Estimated by a model fitted to DFT

ML-r2SCAN+rVV10 gives tetragonal tantalum phosphide (001) covered by titanium disilicide (010) (Fddd) an interface separation energy of 4.12 J m-2. ML-r2SCAN+rVV10 predicts that bcc niobium(100) covered by cubic yttrium monoselenide (100) has an interface separation energy of 1.89 J m-2. ML-r2SCAN+rVV10 predicts that fcc palladium(100) covered by fluorite-type praseodymium dihydride (111) has an interface separation energy of 3.34 J m-2. ML-r2SCAN+rVV10 gives cubic rubidium bromide (100) covered by tetragonal zirconium dihydride (101) (remark: this method failed a lab check: work of separation) an interface separation energy of 0.27 J m-2. ML-r2SCAN+rVV10 predicts that monoclinic Nb2Se3(10-1) covered by cubic actinium dihydride (110) has an interface separation energy of 1.46 J m-2. ML-r2SCAN+rVV10 predicts that α-V2C(010) covered by orthorhombic ruthenium diboride (110) has an interface separation energy of 4.59 J m-2. ML-r2SCAN+rVV10 predicts that hexagonal PtSb(10-10) covered by hexagonal chromium aluminum carbide (10-10) has an interface separation energy of 1.46 J m-2. ML-r2SCAN+rVV10 predicts that tetragonal neodymium oxybromide (001) covered by Cu3Au-type PaIr3(100) (remark: this method failed a lab check: work of separation) has an interface separation energy of 0.81 J m-2.